Estimated by a model fitted to DFT

formula	theory	remark	interfacial work of separation [J m⁻²]
P-6m2 MoC(10-11) on P-3m1 PtSe2(0001)	ML-predicted r²SCAN+rVV10	-	1.45
Pm-3m Sc3InN(110) on I4/mcm Hf2Si(001)	ML-predicted r²SCAN+rVV10	-	2.26
C2/m CuAl(001) on Fm-3m KF(100)	ML-predicted r²SCAN+rVV10	this method failed a lab check: work of separation	0.56
CoAl(110) deposited on N-terminated ε-TaN-structured TaN(11−21)	ML-predicted r²SCAN+rVV10	this method has passed no lab check, and failed one on pairs that react	3.04
R-3m NaInSe2(10-14) on I4/mmm La2O2Te(102)	ML-predicted r²SCAN+rVV10	-	0.7
Pm-3m LaSn3(110) on P-62m Pd2Si(10-10)	ML-predicted r²SCAN+rVV10	-	2.4
Fm-3m LaS(100) on I41/amd Mo2N(100)	ML-predicted r²SCAN+rVV10	-	1.69
Ta(110) deposited on TiAl-terminated Ti3AlC(001)	ML-predicted r²SCAN+rVV10	this method has passed no lab check, and failed one on pairs that react	3.58
Fm-3m Pt(100) on Pnma CaSnO3(010)	ML-predicted r²SCAN+rVV10	this method failed a lab check: work of separation	2.12
TiN(001) deposited on ZrSiO4(101)	ML-predicted r²SCAN+rVV10	this method failed a lab check: a work of adhesion's change between two substrates	1.26
Pm-3m ScRh3(111) on Fm-3m SrF2(111)	ML-predicted r²SCAN+rVV10	this method failed a lab check: work of separation	0.67
P63/mmc Cr2AlC(0001) on P63/mmc MgMoN2(0001)	ML-predicted r²SCAN+rVV10	this method failed a lab check: work of separation	2.43
Fm-3m Mg2Ge(110) on Fm-3m ZrO2(110)	ML-predicted r²SCAN+rVV10	-	1.68
Pm-3m TmAu(111) on F-43m InP(111)A	ML-predicted r²SCAN+rVV10	this method failed a lab check: work of separation	2.4
Pm-3m Cu3Au(111) on P-3m1 NiTe2(0001)	ML-predicted r²SCAN+rVV10	-	1.25
Fm-3m Ir(100) on Pm-3m ScF3(100)	ML-predicted r²SCAN+rVV10	this method failed a lab check: work of separation	0.51